Neural-network predictions for real and hypothetical materials (not simulated directly):

| Compound | Space group | Functional | Result |
|---|---|---|---|
| cubic PbPt3 (111) surface | Pm-3m | ML-RPBE | RPBE-calculated hydrogen adsorption energy ΔE_H* -0.57 eV |
| orthorhombic Ba5Sb2O2 (121) surface | Ima2 | an ML model of the study of adsorption in HSE06+D4 (starting from r2SCAN+rVV10's structures) | adsorption energy E_ads of CO calculated using HSE06 with the D4 dispersion correction -0.85 eV |
| cubic CdRhGd4 (111) surface | F-43m | ML-BEEF-vdW, on RPBE's structures | ΔE_CO* (BEEF-vdW) -2.26 eV |
| tetragonal Se2Te (001) surface | P4/nmm | an ML model of the study of adsorption in HSE06 (starting from r2SCAN+rVV10's structures) | HSE06 ΔE_ads(O) 2.20 eV |
| orthorhombic FeW2B2 (112) surface | Immm | an ML model of the study of adsorption in HSE06 (starting from r2SCAN's structures) | HSE06 ΔE_ads(H) -0.87 eV |
| tetragonal Pt4Pd4Sb (301) surface | I4/mmm | ML-RPBE | RPBE-calculated hydrogen adsorption energy ΔE_H* -0.45 eV |
| tetragonal ScY2As3 (211) surface | I4/mmm | ML-RPBE | adsorption energy of COOH calculated with the RPBE functional -0.51 eV |
| tetragonal GaPd5Sb2 (321) surface | I4/mcm | ML-RPBE | RPBE-calculated sulfur adsorption energy ΔE_S* -0.59 eV |
| monoclinic Bi35In18AlMg18O (001) surface | Cm | ML-RPBE | RPBE-calculated hydrogen adsorption energy ΔE_H* 0.01 eV |
| hexagonal InAuPd6 (10-10) surface | P-6m2 | ML-RPBE | adsorption energy of OH calculated with the RPBE functional 0.78 eV |
| rhombohedral Au2Cu2Hf (10-14) surface | R-3m | ML-RPBE | RPBE-calculated hydrogen adsorption energy ΔE_H* -0.18 eV |
| orthorhombic HfY2O5 (010) surface | Pnma | an ML model of the study of adsorption in HSE06+D4 (starting from r2SCAN's structures) | ΔE_H* (HSE06+D4) 1.06 eV |